Learned estimates of DFT results for known or invented materials:

With ML-DFT (r2SCAN), we obtain for In2Mn2Sc3La3S14 in Pc a κL,min of 0.74 W m-1 K-1.
Calculations on WV3Ta2 in R-3m with ML-DFT (r2SCAN) (remark: probably metallic, and in good metals electrons carry most of the heat) yield a κL,min of 1.0 W m-1 K-1.
Calculations on CdAg2SiTe4 in I-4 with ML-DFT (r2SCAN) yield a κL,min of 0.36 W m-1 K-1.
With ML-DFT (r2SCAN), we obtain for Pr3NbGa9Pt3W3 in C2/m (remark: probably metallic, and in good metals electrons carry most of the heat) a κL,min of 0.76 W m-1 K-1.
Calculations on TiAl2Ge4Au4 in Cmcm with ML-DFT (r2SCAN) (remark: probably metallic, and in good metals electrons carry most of the heat) yield a κL,min of 0.60 W m-1 K-1.
With ML-DFT (r2SCAN), we obtain for Zn6Ca2Ge3 in P-62m (remark: probably metallic, and in good metals electrons carry most of the heat) a κL,min of 0.82 W m-1 K-1.
With ML-r²SCAN+rVV10, we obtain for ordered GeSe0.5S0.5 in Pmc2_1 a κL,min of 0.56 W m-1 K-1.
Calculations on CrCaBa2N4 in Fddd with ML-DFT (r2SCAN) yield a κL,min of 0.9 W m-1 K-1.
With ML-r²SCAN+rVV10, we obtain for TaSnAlO6 in P1 a κL,min of 1.7 W m-1 K-1.
Calculations on Tb4Ru3Cu in P4/mmm with ML-DFT (r2SCAN) (remark: probably metallic, and in good metals electrons carry most of the heat) yield a κL,min of 0.62 W m-1 K-1.
With ML-DFT (r2SCAN), we obtain for AgPO2F2 in C2/c a κL,min of 0.55 W m-1 K-1.
Calculations on Au5Ba2F12 in P-1 with ML-DFT (r2SCAN) yield a κL,min of 0.44 W m-1 K-1.
With ML-DFT (r2SCAN), we obtain for PdTc2Nb2 in P4/mbm (remark: probably metallic, and in good metals electrons carry most of the heat) a κL,min of 1.0 W m-1 K-1.
With ML-r²SCAN+U, we obtain for VTaSr2O6 in I4/m a κL,min of 1.5 W m-1 K-1.
With ML-DFT (r2SCAN), we obtain for Sn2Ni3Mg2 in F222 (remark: probably metallic, and in good metals electrons carry most of the heat) a κL,min of 0.9 W m-1 K-1.
Calculations on WPtSrO6 in P312 with ML-DFT (r2SCAN) yield a κL,min of 0.9 W m-1 K-1.
Calculations on C12H16ClCuN4O5 in P-1 with ML-r²SCAN+rVV10 yield a κL,min of 0.9 W m-1 K-1.
Calculations on CdCl2 in R-3m with ML-r²SCAN+U+rVV10 yield a κL,min of 0.42 W m-1 K-1.
Calculations on PbAg2Na6Br10 in C2/c with ML-r²SCAN+rVV10 yield a κL,min of 0.39 W m-1 K-1.
Calculations on Ru4Ag15GaIn3Ta3 in Pmn2_1 with ML-DFT (r2SCAN) (remark: probably metallic, and in good metals electrons carry most of the heat) yield a κL,min of 0.67 W m-1 K-1.
Calculations on SnNiPd2 in P4/mmm with ML-DFT (r2SCAN) (remark: probably metallic, and in good metals electrons carry most of the heat) yield a κL,min of 0.9 W m-1 K-1.
Calculations on GaBeCa2SbO2 in P3m1 with ML-r²SCAN+rVV10 yield a κL,min of 1.1 W m-1 K-1.
Calculations on Ti6Si2C in P-62m with ML-DFT (r2SCAN) (remark: probably metallic, and in good metals electrons carry most of the heat) yield a κL,min of 1.7 W m-1 K-1.
Calculations on GaMgMo in P6_3/mmc with ML-DFT (r2SCAN) (remark: probably metallic, and in good metals electrons carry most of the heat) yield a κL,min of 1.1 W m-1 K-1.
Calculations on CuHg2Se3 in Imm2 with ML-DFT (r2SCAN) (remark: probably metallic, and in good metals electrons carry most of the heat) yield a κL,min of 0.35 W m-1 K-1.
With ML-DFT (r2SCAN), we obtain for ZrAg12Se8S4 in Cmcm a κL,min of 0.41 W m-1 K-1.
Calculations on PdSiIn2 in P-3m1 with ML-DFT (r2SCAN) (remark: probably metallic, and in good metals electrons carry most of the heat) yield a κL,min of 0.59 W m-1 K-1.
Calculations on CuCo2Sc2 in Immm with ML-DFT (r2SCAN) (remark: probably metallic, and in good metals electrons carry most of the heat) yield a κL,min of 1.0 W m-1 K-1.
Calculations on Fe2EuGe2 in I4/mmm with ML-DFT (r2SCAN) (remark: probably metallic, and in good metals electrons carry most of the heat) yield a κL,min of 0.78 W m-1 K-1.
Calculations on Pt2Sc3Ge9 in Immm with ML-DFT (r2SCAN) (remark: probably metallic, and in good metals electrons carry most of the heat) yield a κL,min of 0.79 W m-1 K-1.
Calculations on Sn2RhZnDy in I-4m2 with ML-DFT (r2SCAN) (remark: probably metallic, and in good metals electrons carry most of the heat) yield a κL,min of 0.50 W m-1 K-1.
With ML-DFT (r2SCAN), we obtain for Al3Co2In3 in P-62m (remark: probably metallic, and in good metals electrons carry most of the heat) a κL,min of 0.9 W m-1 K-1.